Predictions of a model fitted to DFT for known or invented materials (not simulated directly):

Q: What does ML-r²SCAN give for a (11-20)-oriented surface of ordered CdSe0.5S0.5 (R3m)?
A: The ionisation energy is 6.07 eV.